Approximate values from a learned model for materials that may not exist:

Within ML-DFT (r2SCAN), orthorhombic Lu₂Ag₂₄Ge₅Ir₃Rh₃ in Cmcm, #63 is found to have an energy width ΔE of the hyperbolic window of 0.000 eV.
Within ML-DFT (r2SCAN), tetragonal Ga₄ScSr₂Si₃ in P4̄m2, #115 is found to have an energy width ΔE of the hyperbolic window of 0.001 eV.
Within ML-DFT (r2SCAN), rhombohedral Au₈Pd₅Cu₈Al₂ in R3̄, #148 is found to have an energy width ΔE of the hyperbolic window of 0.000 eV.
Within ML-r2SCAN+rVV10, Sr2CuTmN in P21/m is found to have an energy width ΔE of the hyperbolic window of 0.007 eV.
tetragonal Ga₂WRhCa in I4̄m2, #119 was studied in ML-DFT (r2SCAN), where its energy width ΔE of the hyperbolic window equals 0.000 eV.
Within ML-DFT (r2SCAN), tetragonal Cu₂HfZn in P4/mmm, #123 is found to have an energy width ΔE of the hyperbolic window of 0.000 eV.
tetragonal Rh₂CoLaB in P4/mmm, #123 was studied in ML-DFT (r2SCAN), where its energy width ΔE of the hyperbolic window equals 0.000 eV.
Within ML-DFT (r2SCAN), orthorhombic GaAg₃Hf₂ in Pmm2, #25 is found to have an energy width ΔE of the hyperbolic window of 0.000 eV.
orthorhombic Cu₅Rh₆V in Cmmm, #65 was studied in ML-DFT (r2SCAN), where its energy width ΔE of the hyperbolic window equals 0.000 eV.
hexagonal SnRuHf in P6̄2m, #189 was studied in ML-DFT (r2SCAN), where its energy width ΔE of the hyperbolic window equals 0.000 eV.
Zr4HfC4 in I4/m was studied in ML-DFT (r2SCAN), where its energy width ΔE of the hyperbolic window equals 0.000 eV.
trigonal Ga₂Ag₂MgSr in P3̄m1, #164 was studied in ML-DFT (r2SCAN), where its energy width ΔE of the hyperbolic window equals 0.459 eV.
Within ML-DFT (r2SCAN), orthorhombic AlYC₄ in Pbam, #55 is found to have an energy width ΔE of the hyperbolic window of 0.013 eV.
tetragonal Pd₄₈Sc₄Y₃La₉ in P4mm, #99 was studied in ML-DFT (r2SCAN), where its energy width ΔE of the hyperbolic window equals 0.000 eV.
trigonal Ni₃Cu₂Ba₁₅ in P3₁, #144 was studied in ML-r2SCAN+rVV10, where its energy width ΔE of the hyperbolic window equals 0.000 eV.
Within ML-r2SCAN+rVV10, Sc8In2SiBi3TeSe9 in R-3m is found to have an energy width ΔE of the hyperbolic window of 0.160 eV.
trigonal Co₃Si₂ in P3̄m1, #164 was studied in ML-DFT (r2SCAN), where its energy width ΔE of the hyperbolic window equals 0.000 eV.
Within ML-DFT (r2SCAN), hexagonal Rh₃Sc₂Si in P6₃/mmc, #194 is found to have an energy width ΔE of the hyperbolic window of 0.000 eV.
monoclinic Sn₂Ag₂In₅Mg₂Ba₂ in P2/m, #10 was studied in ML-DFT (r2SCAN), where its energy width ΔE of the hyperbolic window equals 0.000 eV.
hexagonal Al₅Cu₂Sn₁₅P₁₂Pd₄ in P6̄m2, #187 was studied in ML-DFT (r2SCAN), where its energy width ΔE of the hyperbolic window equals 0.004 eV.
monoclinic Ir₂TiLa₄ in C2/m, #12 was studied in ML-DFT (r2SCAN), where its energy width ΔE of the hyperbolic window equals 0.000 eV.
hexagonal Bi₂SbPt₃ in P6̄2m, #189 was studied in ML-DFT (r2SCAN), where its energy width ΔE of the hyperbolic window equals 0.000 eV.
Mg6Ga5Ge in Cmmm was studied in ML-DFT (r2SCAN), where its energy width ΔE of the hyperbolic window equals 0.000 eV.
tetragonal ZnPt₅Ge in P4/mmm, #123 was studied in ML-DFT (r2SCAN), where its energy width ΔE of the hyperbolic window equals 0.000 eV.